Rough figures, taken from calculations and perturbed at random.

The predicted ΔE for solute transfer (bulk GaAs → bulk Al0.25Ga0.75As) for P incorporated on the As sublattice at the Al0.25Ga0.75As-on-GaAs(001) interface (1.56×10¹⁴ per cm²), using approximate HSE06, is about 0.00 eV.
Question: For the Te-for-As or Te-for-P substitution at the heterointerface of In0.5Al0.5As on (001)-oriented InP (1.43×10¹⁴ per cm²), what is the ΔE for solute transfer (bulk InP → bulk In0.5Al0.5As) in approximate HSE06? Answer: 0.00 eV.
In this work, the solute energy difference (germanium interior minus silicon interior) for Li_i at the Ge/Si(001) heterointerface (1.69×10¹⁴ per cm²) at the approximate r²SCAN level is about 0.06 eV.
As for C incorporated on the As sublattice at the AlAs-on-GaAs(001) interface (1.56×10¹⁴ per cm²), the ΔE for solute transfer (bulk GaAs → bulk AlAs) with approximate r²SCAN comes out at -0.39 eV.
Result for the B-for-Ga or B-for-In substitution at the heterointerface of In0.25Ga0.75As on (001)-oriented GaAs (1.56×10¹⁴ per cm²), approximate r²SCAN level, ΔE for solute transfer (bulk GaAs → bulk In0.25Ga0.75As): about -0.08 eV.
Within approximate r²SCAN, the impurity energy in bulk Si0.5Ge0.5 relative to bulk silicon for S in place of Ge or Si at the interface of Si0.5Ge0.5 on Si(001) (1.69×10¹⁴ per cm²) (remark: the alloy is an ordered stand-in) comes to 0.1 eV.
Evaluating the ΔE for solute transfer (bulk In0.5Ga0.5P → bulk In0.5Al0.5P) for scandium incorporated on aluminum, gallium or indium sites at the interface between In0.5Al0.5P and the In0.5Ga0.5P(001) substrate (1.55×10¹⁴ per cm²) with approximate HSE06 gives about 0.07 eV.
For the Zn-for-Al or Zn-for-In substitution at the heterointerface of In0.5Al0.5As on (001)-oriented InP (1.43×10¹⁴ per cm²), the approximate r²SCAN ΔE for solute transfer (bulk InP → bulk In0.5Al0.5As) is about -0.09 eV.
As for substitutional Be on Ge or Si sites at the Ge/Si(111) interface (1.95×10¹⁴ per cm²), the solute energy difference (germanium interior minus silicon interior) with approximate HSE06 comes out at -1.43 eV.
At the approximate r²SCAN level, the ΔE for solute transfer (bulk GaAs → bulk AlAs) for O in place of As at the interface of AlAs on GaAs(001) (1.56×10¹⁴ per cm²) (remark: a nearly equal site gives another shift) is -0.9 eV.
The short answer is that the approximate HSE06 ΔE for solute transfer (bulk GaN → bulk Al0.25Ga0.75N) for C incorporated on the N sublattice at the Al0.25Ga0.75N-on-GaN(0001) interface (2.85×10¹⁴ per cm²) is about 0.3 eV.
The table lists the approximate HSE06 ΔE for solute transfer (bulk GaN → bulk Al0.25Ga0.75N) for the Sn-for-Al or Sn-for-Ga substitution at the heterointerface of Al0.25Ga0.75N on (0001)-oriented GaN (2.85×10¹⁴ per cm²) as about 0.18 eV.
[approximate r²SCAN] The ΔE for solute transfer (bulk GaAs → bulk AlAs) for the Be-for-Al or Be-for-Ga substitution at the heterointerface of AlAs on (001)-oriented GaAs (1.56×10¹⁴ per cm²) is 0.46 eV.
For the ΔE for solute transfer (bulk InP → bulk In0.5Ga0.5As) of the Mn-for-Ga or Mn-for-In substitution at the heterointerface of In0.5Ga0.5As on (001)-oriented InP (1.43×10¹⁴ per cm²), approximate HSE06 yields -0.10 eV.
Question: For Bi in place of As or P at the interface of In0.5Al0.5As on InP(001) (1.43×10¹⁴ per cm²), what is the ΔE for solute transfer (bulk InP → bulk In0.5Al0.5As) in approximate r²SCAN? Answer: -0.08 eV.
Question: For interstitial Na at the Si0.5Ge0.5/Si(001) interface (1.69×10¹⁴ per cm²) (remark: the alloy is an ordered stand-in), what is the impurity energy in bulk Si0.5Ge0.5 relative to bulk silicon in approximate r²SCAN? Answer: about -0.31 eV.
